Properties predicted by machine learning for materials that may not exist (not first-principles results):

When Ta8Ni7B6 [P-6] is calculated with ML-DFT (r2SCAN), the bulk modulus is 259 GPa.

We ran ML-r2SCAN with HSE06's shift on non-crystalline Ta2O5-Ga2O3-ZnO-SiO2 (molar ratio 42.6:21.3:19.7:16.4) (remark: a learned potential made the glass; this method failed a lab check) and found that its predicted Tauc gap is 4.85 eV.

We ran ML-r2SCAN with HSE06 band edges on the Cr_Cu defect in Cu2O [Pn-3m] (remark: further charges may be stable) and found that its (1+/0) level relative to the valence band maximum is 1.03 eV.

When monolayer WS2 on NiSi2(111) is calculated with ML-r2SCAN+rVV10 with HSE06 band edges (remark: this method failed a lab check), the n-type SBH is 0.75 eV.

When Ba2In6Pt3 [P-62m] is calculated with ML-DFT (r2SCAN), the plasma frequency is 3.64 eV.

We ran ML-hybrid DFT (HSE06) on C4H16MgCl2N8O4 [P2_1/c] and found that its predicted band gap is 6.59 eV.

We ran ML-DFT (r2SCAN) on amorphous As77Al15Y8 oxide (remark: a learned potential made the glass) and found that its formation energy is -2.17 eV atom⁻¹.

We ran ML-HSE06 + SOC on the junction between In0.25Al0.3125Ga0.4375As and In0.375Al0.5Ga0.125As grown on Ge(110) (remark: this method failed a lab check) and found that its conduction-band offset (second layer minus the first layer) is -0.04 eV.

When ScAlGaN3 [Pmn21] is calculated with ML-DFT (r2SCAN), the high-frequency dielectric constant ε∞ is 5.50.

When Tb(OH)3 [P6_3/m] is calculated with ML-hybrid DFT (HSE06), the high-frequency dielectric constant ε∞ is 3.03.

We ran ML-HSE06 on a learned potential's paths on Sc diffusion via vacancies in Sc3TaO7 [Cmcm] (ion charge: 3, path: the easiest) and found that its migration barrier is 1.96 eV.

We ran ML-r2SCAN+rVV10 on the YGe4N4(101) surface [C2/m] and found that its surface formation energy is 0.95 J/m^2.

We ran ML-hybrid DFT (HSE06) on Cs7KAs8P24 [Cmce] and found that its predicted band gap is 2.37 eV.

When Mg2GaSi [P2_1/m] is calculated with ML-DFT (r2SCAN), the average linear thermal expansion coefficient at 300 K is 17.7 ppm/K.

When Ti2Al25Ru3 [Cmmm] is calculated with ML-DFT (r2SCAN), the predicted band gap is 0.00 eV.

When AgNbO3/SrZrO3 on PbHf0.75Ti0.25O3(001) is calculated with an ML model of a dielectric-dependent hybrid + SOC (remark: this method failed a lab check), the conduction-band offset (second layer minus the first layer) is 2.42 eV.